## Ba2CaO3 (C2/c), (10-1) surface, from the bulk band edges
ML-DFT-r2SCAN results
ionisation energy: 3.44 eV

## Ga4Bi2BaO10 (P21/c, #14), (10-2)-oriented surface, from the bulk band edges
ML-DFT-r2SCAN results
ionisation energy: 6.13 eV

## Sn5Pt5Nb4 (I-4, #82), (100)-oriented surface, from the bulk band edges
ML-DFT-r2SCAN results
ionisation energy: 4.97 eV

## ordered BaZn1.2Hg0.8Se3 (Cm, #8), (010)-oriented surface, from the bulk band edges
ML-DFT-r2SCAN results
ionisation energy: 5.21 eV

## RbGeSF (P4/nmm), (001) surface, from the bulk band edges
ML-DFT-HSE06 results
ionisation energy: 3.89 eV

## CuSeO4 (copper selenate) (P2/c, #13), (001)-oriented surface, from the bulk band edges
ML-DFT-r2SCAN results
ionisation energy: 7.91 eV

## FeAsTe (P21/c), (100) surface, from the bulk band edges
ML-DFT-r2SCAN results
ionisation energy: 5.06 eV

## BiCa3N (Pm-3m, #221), (100)-oriented surface, from the bulk band edges
ML-DFT-HSE06 results
ionisation energy: 2.28 eV